These calculated values have been blurred a little, so none is exact.

The table lists the approximate r2SCAN with HSE06 band edges electron injection barrier for TaPt3 on β-Ga2O3(100) (remark: this method failed its lab check) as about 0.74 eV.
At the approximate r2SCAN+rVV10 with HSE06 band edges level, the electron injection barrier for NiB (010) (Cmcm)/Ba2ZnAs2 (010) (Ibam) (remark: this method failed a lab check: a barrier's change between two metals on one substrate) is about 0.46 eV.
Method: approximate r2SCAN+rVV10 with HSE06 band edges; property: electron injection barrier; structure: HfMo2 (100) (Fd-3m)/ZnAs (100) (Pbca) (remark: this method failed a lab check: a barrier's change between two metals on one substrate); value: about 1.3 eV.
For Mo2C (101) (Pbcn)/HfO2 (101) (P42/nmc) (remark: this method failed a lab check: a barrier's change between two metals on one substrate), the approximate r2SCAN+rVV10 with HSE06 band edges electron injection barrier is about 2.72 eV.
Modelling Co (0001) on top of Y2SiO5 (−111) with approximate r2SCAN+rVV10 with HSE06 band edges, one finds that the electron injection barrier is about 2.77 eV.
Using approximate r2SCAN+rVV10 with HSE06 band edges, we find that the electron injection barrier for P63/mmc Co(0001) on P-62m NaO(10-10) (remark: this method failed a lab check: a barrier's change between two metals on one substrate) is about 0.88 eV.
Modelling Sb (0001) (R-3m)/SiSe2 (100) (Ibam) (remark: this method failed a lab check: a barrier's change between two metals on one substrate) with approximate r2SCAN+rVV10 with HSE06 band edges, one finds that the electron injection barrier is 0.83 eV.
Based on approximate r2SCAN+rVV10 with HSE06 band edges, the electron injection barrier for MoC (10-10) (P-6m2)/As2Te3 (100) (C2/m) (remark: this method failed a lab check: a barrier's change between two metals on one substrate) is estimated at 0.2 eV.
Method: approximate r2SCAN+rVV10 with HSE06 band edges; property: electron injection barrier; structure: In (101) on top of 4H-structured SiC (10−10); value: about 1.45 eV.
Q: What is the approximate r2SCAN with HSE06 band edges electron injection barrier for the LaGa2/O-terminated diamond (110) interface (remark: this method failed its lab check)? A: 3.48 eV.
Estimated electron injection barrier for RhPb2 on AlGaSb2(001) (remark: this method failed its lab check) (approximate r2SCAN with HSE06 band edges): 0.39 eV.
The electron injection barrier obtained with approximate r2SCAN with HSE06 band edges for the Pt3Zn/InP (001) interface (remark: this method failed its lab check) is about 0.11 eV.
Within approximate r2SCAN+rVV10 with HSE06 band edges, the electron injection barrier for C (0001) (P63/mmc)/In2Si2O7 (110) (C2/m) (remark: this method failed a lab check: a barrier's change between two metals on one substrate) comes to about 0.8 eV.
Estimated electron injection barrier for Cd(0001) on BeO(10−10) (wurtzite structure) (approximate r2SCAN+rVV10 with HSE06 band edges): about 4.9 eV.
Note that the approximate r2SCAN with HSE06 band edges electron injection barrier for WSi2 on F-terminated diamond(001) (remark: this method failed its lab check) is 1.29 eV.
Evaluating the electron injection barrier for Zr6FeAl2 on GaN(000-1) (remark: this method failed its lab check) with approximate r2SCAN with HSE06 band edges gives 0.29 eV.
In the case of the Au3In/diamond (001) interface (remark: this method failed its lab check), the electron injection barrier from approximate r2SCAN with HSE06 band edges is 3.95 eV.
